Values estimated by a neural network for possibly hypothetical materials (not simulated directly).

[ML-r²SCAN] Nb₆Co₇ (space group R3̄m, no. 166): G-modulus = 85 GPa
[ML-r²SCAN] LiBeN₂H₅F₄(001) surface (space group Pna2₁, no. 33): γ_surf = 0.26 J/m2